Estimated by a model fitted to DFT

With ML-r2SCAN+rVV10, we obtain for tetragonal BaTiO3(210) deposited on BaMgF4(010) a work per unit area to separate the interface into two free surfaces of 0.8 J/m^2. Calculations on TaNi2(001) deposited on Cs2HgO2(001) with ML-r2SCAN+rVV10 (remark: this method failed a lab check: work of separation) yield a work per unit area to separate the interface into two free surfaces of 0.6 J/m^2. Calculations on C2/m Pt3Si(110) on P-3m1 AgScSe2(10-12) with ML-r2SCAN+rVV10 (remark: this method failed a lab check: work of separation) yield a work per unit area to separate the interface into two free surfaces of 1.4 J/m^2. Calculations on Pbcm TlF(001) on P212121 BaSiO3(001) with ML-r2SCAN+rVV10 yield a work per unit area to separate the interface into two free surfaces of 0.5 J/m^2.